Just to confirm, the room-temperature ML-estimated ion-clamped dielectric constant of Na₂Cd₃Cl₈ is 3.0.
Just to confirm, the room-temperature ML-estimated ion-clamped dielectric constant of NaTl2I3 is 4.8.